These notes report only estimates from a machine-learned model of what the named methods would give, not calculations or measurements. Some random noise has been added.

The ML-predicted r²SCAN+rVV10 value of the relaxed work of adhesion for the Au(111)/WB(112) interface with 4.3 atoms of fluorine per square nanometre (remark: this method has passed no lab check, and failed one on pairs that react) is 1.2 J/m².
What does ML-predicted r2SCAN give for the segregation energy (negative when the best interface site is more stable than a site inside the semiconductor) of a single antimony atom replacing Si located at the SiGe(110)/Na boundary (remark: an idealized interface)? about -1.5 eV.
Note that the ML-predicted HSE06 binding energy of the complex (isolated defects minus complex) for neutral defects for interstitial F next to interstitial vanadium in zinc-blende GaSb (F-43m) is 1.03 eV.
Method: ML-predicted r2SCAN; property: film-substrate work of separation (including relaxation, with the impurity remaining on the surface where it is more stable); structure: a layer of Bi(0001) on a substrate of MgB-terminated MgB2(10-14) with a sheet density of 7.8e14 nitrogen atoms per cm² sandwiched between them (remark: not checked against measurements); value: 0.50 J/m².
Note that the ML-predicted r2SCAN bulk-to-interface transfer energy (dopant energy at the best interface site minus that in the semiconductor) for one cobalt atom in an interstitial position at the interface between CaGe2 and Si(111) (remark: an idealized interface) is about -0.8 eV.
Applied to the Pd(111)-on-MoC(10-10) interface carrying 0.83 ML of aluminum (remark: this method has passed no lab check, and failed one on pairs that react), ML-predicted r²SCAN+rVV10 gives the relaxed work of separation (cost per unit area of detaching the film, with the impurity on the more favourable face) as 5.16 J/m².
